Predictions of a model fitted to DFT for materials that may not exist (not calculations)

compound; method; remark; work of separation (WoS) [J m⁻²]
film of AlB2-type YSi2 (10-11) on orthorhombic Si2CN4 (100); ML-r2SCAN+rVV10; this method failed a lab check; 1.08